These calculated values have been blurred a little, so none is exact

According to approximate HSE06, the N_S-V_Mo pair in 2H-MoS2 (space group P63/mmc) (remark: N_S–v_Mo(-1) can rearrange into a lower defect; the host may rearrange around N_S–v_Mo(-2); N_S–v_Mo can rearrange into a lower defect) has a transition level above valence band (-1/-2) of 0.58 eV.
According to approximate HSE06, substitutional Si on the Hf site and the Ti_Hf substitutional defect side by side in monoclinic HfO2 (space group P21/c) (remark: the host may rearrange around Si_Hf–Ti_Hf(+2)) has a +2/+1 thermodynamic level (from VBM) of 0.53 eV.
According to approximate HSE06, a complex of Si on the C sublattice and one Si atom in place of a host C atom at nearest-neighbour separation in 4H-SiC has a +1/0 level relative to the VBM of 0.89 eV.
According to approximate HSE06, Ge on Zr's site next to a vacancy of Zr in monoclinic ZrO2 (space group P21/c) (remark: Ge_Zr–v_Zr(-4) may not be converged; Ge_Zr–v_Zr(-6) may not be converged) has a -4/-6 level relative to the VBM of 5.11 eV.